Predictions of a model fitted to DFT for possibly hypothetical materials (not first-principles results).

- monoclinic ordered Ba0.5Ca0.5AcOF3 [P2/c]: ML-r2SCAN, quasi-harmonic to first order mean linear thermal expansion coefficient at 300 K from r2SCAN 15.9 ppm/K
- KNb5O13 [Pbcm], O vacancy: ML-r2SCAN with HSE06 band edges (remark: further charges may be stable) acceptor ionization energy (0/−) 3.62 eV
- In0.1875Ga0.8125As/Al0.8125Ga0.1875As0.4375P0.5625 heterojunction grown on GaP(110): ML-HSE06 + SOC (remark: this method failed a lab check) valence-band offset (first layer minus the second layer) 0.98 eV
- monoclinic Al6ON5Cl [Cc]: ML-r2SCAN+rVV10 (remark: without LO-TO splitting) highest phonon wavenumber at q = 0 (without LO–TO splitting) 901 cm^-1
- trigonal ordered Ba0.5Sr0.5CdOSe [P3m1], antimony-for-selenium substitution: ML-r2SCAN with HSE06 band edges (remark: further charges may be stable) acceptor ionization energy (0/−) 1.32 eV
- cubic InSbSe [P213], (100) face: ML-r2SCAN meta-GGA ionization potential 4.98 eV
- a-Al0.63Y0.37O0.249N0.834: ML-r2SCAN+rVV10 (remark: a learned potential made the glass) formation energy relative to the pure elements -1.93 eV atom⁻¹
- Y2BiO2 (001)/ZnGa2Se4 (100) contact: ML-r2SCAN+rVV10 with HSE06 band edges (remark: this method failed a lab check) n-type Schottky barrier 1.22 eV
- triclinic MoNSeO7 [P-1]: ML-r2SCAN+rVV10 effective hole mass 8.4 m₀
- WC-terminated W2C (110) with an Ir (111) overlayer: ML-r2SCAN+rVV10 (remark: this method failed a lab check) ideal work of separation 4.91 J m⁻²
- a-Ge41Te32S27 (at.%): ML-r2SCAN meta-GGA (remark: a learned potential made the glass) static relative permittivity 18.5
- Ba0.5Ca0.5Zr0.75Sn0.25O3/CaSn0.75Ge0.25O3 on CaTiO3(001): an ML model of a dielectric-dependent hybrid + SOC (remark: this method failed a lab check) valence-band offset (first layer minus the second layer) 0.23 eV